Output of a DFT surrogate for materials that may not exist (not first-principles results):

With ML-DFT (r2SCAN), we obtain for crystalline RuPd on a HfO2 substrate (remark: a learned potential made the glass) a work of separation W_sep without relaxation of 1.38 J m-2.
Calculations on Co3Ru on a HfO2 substrate with ML-DFT (r2SCAN) (remark: a learned potential made the glass) yield a work of separation W_sep without relaxation of 2.06 J m-2.